These calculated values have been blurred a little, so none is exact

hcp titanium in P6₃/mmc, titanium-vacancy-assisted migration of titanium-site silver by approximate r²SCAN => migration barrier in the (0 0 1) plane 0.52 eV